Estimated by a model fitted to DFT

Compound, Symmetry, System, Method, Result
3C-silicon carbide, -, pair made of a C antisite on the Si site and a substitutional Pd impurity at the C site (C_Si–Pd_C), ML-predicted HSE06, binding energy (positive if they attract) (C_Si(0) + Pd_C(-1) → C_Si–Pd_C(-1)) 2.22 eV
hafnium oxide, No. 29, pair made of a substitutional Sn impurity at the Hf site and a substitutional Zr impurity at the Hf site (Sn_Hf–Zr_Hf), estimated HSE06, binding energy (positive if they attract) (between neutral defects) 0 eV